ML-r2SCAN+rVV10 predicts that P213 RuSi(110) on Fm-3m NaBr(100) (remark: this method failed a lab check) has a work of separation of 0.39 J m⁻².